Q: What does ML-r2SCAN give for a (010)-oriented orthorhombic Y₂B₃Te₂ surface (Cmmm, No. 65)?
A: The surface energy is 0.08 J/m2.

Task: estimate the ML-r2SCAN result for a (101̄)-oriented triclinic In₂Te₅O₁₃ surface (P1̄, No. 2).
Answer: ionization energy 6.04 eV

Q: What does ML-r²SCAN with HSE06 band edges give for an Al atom occupying a Cr lattice site (Al(Cr)) in monoclinic Cr₂S₃ (P2₁/m, No. 11) (under the most favorable growth conditions for the defect) (remark: further charges may be stable)?
A: The formation energy with Fermi level in mid gap is 0.58 eV.

Q: What does ML-r2SCAN give for a (021)-oriented orthorhombic Zn₃Mo₅ surface (Cmmm, No. 65)?
A: The surface energy is 2.37 J/m2.

Task: estimate the ML-HSE06 result for a (103)-oriented tetragonal BiCuSn₂Se₄ surface (I4̄2m, No. 121) (from the bulk band edges).
Answer: ionization energy 4.73 eV

Task: estimate the ML-r²SCAN+rVV10 result for monoclinic K₄InCl₅ (C2/m, No. 12).
Answer: predicted band gap 3.90 eV

Q: What does ML-RPBE give for a (100)-oriented tetragonal Co₂Pt surface (I4₁/amd, No. 141)?
A: The adsorption energy of O by RPBE is 0.22 eV.

Q: What does ML-r2SCAN give for C12H11ClO4S (P-1)?
A: The mean electron effective mass is 6.8 m_e.

Q: What does ML-r2SCAN give for rhombohedral Al₆Zn₁₅InGa₆Ag₂ (R3̄m, No. 166)?
A: The shear modulus is 25.5 GPa.

Task: estimate the ML-r²SCAN with HSE06 band edges result for a Ti₃Pd₅ contact to H-terminated diamond(111) (remark: this method failed a lab check).
Answer: electron barrier 4.55 eV

Task: estimate the ML-r²SCAN+rVV10 result for In₂O₃-SrO glass (41.3 mol% SrO, balance In₂O₃) (remark: a learned potential made the glass).
Answer: formation energy -2.06 eV/atom

Q: What does ML-r²SCAN+rVV10 give for Fm-3m LiF(100) on F-43m AlP(110) (remark: this method failed a lab check)?
A: The work of separation is 0.49 J/m².

Q: What does ML-r2SCAN give for the (01-15) surface of La10O10TeSe4 (P-3m1)?
A: The ionization energy is 3.82 eV.

Q: What does ML-r²SCAN+rVV10 with HSE06 band edges give for Fddd Sc2Te3(001) on F-43m ScPdSb(110)?
A: The valence offset (film less substrate) is -0.38 eV.

Task: estimate the ML-r²SCAN+U result for K3Ba2Sc6Sb4N3O18 (Pcc2).
Answer: electronic permittivity 4.20

Task: estimate the ML-r²SCAN with HSE06 band edges result for an YPb₃ contact to Si(111) (remark: this method failed a lab check).
Answer: electron barrier 0.30 eV

Q: What does ML-r2SCAN give for SrAl6Zn6SnO18 (Pmc21) (at 300 K)?
A: The isotopically pure lattice thermal conductivity is 5.5 W/(m K).

Task: estimate the ML-r²SCANh result for monoclinic CsSi₃BP₄ (C2/m, No. 12) (remark: without LO-TO splitting).
Answer: highest zone-center phonon frequency 753 cm-1

Q: What does ML-HSE06 + SOC give for GaAs0.5625Sb0.4375/In0.0625Al0.875Ga0.0625As on Ge(001) (remark: this method failed a lab check)?
A: The hole barrier from the first layer into the second is 1.07 eV.

Task: estimate the ML-r2SCAN result for the (310) surface of Li2RhBi (F-43m).
Answer: work function 3.60 eV

Task: estimate the ML model of a dielectric-dependent hybrid + SOC result for the PbTi₀.₇₅Hf₀.₂₅O₃/NaTaO₃ interface, coherently strained to (001)-oriented La₀.₅Y₀.₅Al₀.₂₅Lu₀.₇₅O₃ (remark: this method failed a lab check).
Answer: hole barrier from the first layer into the second 1.03 eV

Q: What does ML-r²SCAN+U give for monoclinic ScFeSb₂Se₄O₄ (C2/m, No. 12)?
A: The mean electron effective mass is 2.9 m_e.

Task: estimate the ML-r2SCAN result for Sr4PdTl3 (P4/mmm).
Answer: predicted band gap 0.00 eV

Task: estimate the ML model of a dielectric-dependent hybrid + SOC result for the BaGe₀.₂₅Hf₀.₇₅O₃/KNb₀.₅Ta₀.₅O₃ interface, coherently strained to (001)-oriented PbHfO₃ (remark: this method failed a lab check).
Answer: hole barrier from the first layer into the second -0.44 eV

Q: What does ML-r2SCAN give for the SrIr/a-ZrO₂ interface (remark: a learned potential made the glass; this method failed a lab check)?
A: The effective work function is 3.57 eV.

Task: estimate the ML-r2SCAN result for monoclinic Al₂GaPt₉ (C2, No. 5).
Answer: bulk modulus 240 GPa

Task: estimate the ML-r²SCAN+rVV10 with HSE06 band edges result for Pd(001) in contact with MgF₂(101).
Answer: electron barrier 3.79 eV

Q: What does ML-r2SCAN give for triclinic LiTa₂Se₄ (P1̄, No. 2)?
A: The predicted band gap is 0.00 eV.

Q: What does ML-r2SCAN give for non-crystalline Ca₅₉Bi₂₃B₁₈ (remark: a learned potential made the glass; the modulus is about 15% above a fully relaxed glass's)?
A: The Young's modulus is 28.9 GPa.

Task: estimate the ML-r2SCAN result for orthorhombic Sr₃Mo₂N₆ (Imm2, No. 44).
Answer: static dielectric constant 16.9

Q: What does ML-r2SCAN give for Sn-doped Cu at 400 K?
A: The free energy of segregation to grain boundaries is -0.63 eV.

Task: estimate the ML-r2SCAN result for rhombohedral Zr₂TaSb₃As₂Ru₂Pt₂ (R3, No. 146).
Answer: static dielectric constant 26.5